Neural-network predictions for materials that may not exist

Calculations on amorphous C48Ta30Ba22 oxide with ML-r2SCAN (remark: a learned potential made the glass) yield a zero-frequency dielectric constant of 11.
Calculations on a CsFePO₄·6H₂O(010) slab (Imm2) (from the bulk band edges) with ML-r2SCAN+U yield a valence band maximum below the vacuum level of 4.2 eV.
With ML-r2SCAN, we obtain for the (100) surface of Eu2Ni2Hg (Cmmm) a workfunction of 3.0 eV.
With ML-r2SCAN+rVV10, we obtain for Rb₄Hf₅Se₄S₄O₄ (C2/m) a mh* of 0.9 mₑ.
Calculations on In(101) on BaZrN₂(001) with ML-r2SCAN+rVV10 (remark: this method failed a lab check) yield a work of separation W_sep of 0.9 J/m2.
With ML-r2SCAN, we obtain for Ag₃Sn₄ (C2/m) a free-carrier plasma frequency of 6.5 eV.
With ML-r2SCAN, we obtain for Hf3MgZr3AlGaAg (Cmmm) a free-carrier plasma frequency of 3.1 eV.
With ML-G0W0 with spin-orbit coupling, we obtain for NaAgAu₂Ti₂O₆ (Cmcm) an estimated band gap of 1.9 eV.
With ML-r2SCAN, we obtain for Ti₄Mo₃ (C2/m) an E_form of 0.0 eV/atom.
With ML-HSE06, we obtain for amorphous Ga₁₀Ge₃₈Se₄₅S₇ (remark: a learned potential made the glass) an estimated energy gap excluding band tails of 2.0 eV.
With ML-r2SCAN, we obtain for KLiSO₃·2H₂O (P1) a mh* of 9 mₑ.
With ML-r2SCAN, we obtain for a neutral Cr vacancy in LiCr2S4 (Fd-3m) (Cr-rich) a defect formation enthalpy ΔHf of 4.9 eV.
Calculations on AuAsS₄ (P1̄) with ML-HSE06 yield an ε_inf of 5.5.
With ML-r2SCAN+rVV10, we obtain for monolayer ZrSe2 on PtTe an energy per unit area to separate the interface into unrelaxed slabs of 0.3 J/m2.
With ML-r2SCAN, we obtain for LiBeAs (P4/nmm) a directionally averaged lattice thermal conductivity κl at 300 K for a monoisotopic composition (Peierls–Boltzmann equation, r2SCAN) of 8 W m⁻¹ K⁻¹.
Calculations on a ThRhGe₃(100) slab (I4mm) with ML-r2SCAN yield a surface formation energy of 1.0 J/m2.